All results below come from a machine-learned surrogate that estimates what the named method would give; none is a calculation or measurement. Some random noise has been added.

Method: surrogate HSE06 hybrid DFT; property: capture energy (drop in energy on adding one neutral interstitial to the neutral cluster); structure: the complex formed when interstitial zinc joins a single B2V defect in diamond cubic Si (Fd-3m); value: 4.5 eV.
Surrogate HSE06 hybrid DFT | Na(i)-Mo(Hf) in m-hafnium oxide | E_b (positive = bound) for neutral defects | 4.2 eV
Density functional theory with surrogate HSE06 hybrid DFT puts the binding energy (positive if they attract) (between neutral defects) for As on P's site next to interstitial Mn in zinc-blende GaP (F-43m) at 0.5 eV.
Estimated relaxed work of separation (impurity left on the energetically preferred surface) for ZnO(10-10) (wurtzite structure) coated with Ir(111), with 0.31 ML of nitrogen at the boundary (remark: this method failed a lab check: a work of adhesion's change between two substrates) (surrogate r2SCAN+rVV10): about 1.1 J m⁻².
Note on As on O's site next to In on Si's site in Si2N2O (Cmc21): E_bind (isolated defects minus complex) for neutral pair from neutral constituents with surrogate HSE06 hybrid DFT is 1.2 eV.
With the surrogate HSE06 hybrid DFT functional, the pairing energy (neutral defects, energy released on pairing) for the palladium–phosphorus complex (Pdᵢ–P_Ge) in zinc-blende Si₀.₅Ge₀.₅ (F4̄3m, chemically ordered alloy) works out to 0.7 eV.
Surrogate r2SCAN meta-GGA puts the bulk-to-interface transfer energy (dopant energy at the best interface site minus that in the semiconductor) for an interstitial zinc atom at the buried interface of Hf2La2O7-covered Si(001) (remark: an idealized interface; a learned potential made the glass) at -1.50 eV.
System: the Cu(111)/HfO2(-111) (baddeleyite structure) boundary decorated with fluorine at an areal density of 11.5 nm^-2 (remark: this method failed a lab check: a work of adhesion's change between two substrates); functional: surrogate r2SCAN+rVV10; relaxed interfacial work of separation: 1.20 J m⁻².
Density functional theory with surrogate r2SCAN+rVV10 puts the work of separation (relaxed, with the impurity staying on whichever surface gives the lower energy) for W(110) on RhSi(001) (FeSi structure) with 1.1e15 atoms/cm² of sulfur where the two meet (remark: this method has passed no lab check, and failed one on pairs that react) at 0.82 J m⁻².
Going by surrogate r2SCAN meta-GGA, the dopant segregation energy (positive if the dopant prefers the semiconductor interior to every interface site) for an extra chromium atom between lattice sites at an interface site in the Pd/Ge(001) stack (remark: an idealized interface) should be -2.0 eV.
If you need the binding energy (positive if they attract) (between neutral defects) for substitutional Sr adjacent to substitutional Y in Si, surrogate HSE06 hybrid DFT gives 2.27 eV.
Question: For the Be2NV cluster in diamond cubic Si (Fd-3m) (remark: all defects neutral), what is the total binding energy in surrogate HSE06 hybrid DFT? Answer: 5.4 eV.
For a vacancy whose nearest neighbours include four Sn in Si (elemental silicon) after capturing oxygen at an interstitial site, the trap binding energy (last interstitial only, all species neutral, positive if trapped) at the surrogate HSE06 hybrid DFT level of theory is about 0.67 eV.
